Learned estimates of DFT results for possibly hypothetical materials

1. orthorhombic Sc₄Sb₃P (Cmmm): ML-r²SCAN lowest plasma frequency 2.38 eV
2. Ca2Al6CuRh (P4/mmm): ML-r²SCAN lowest plasma frequency 3.28 eV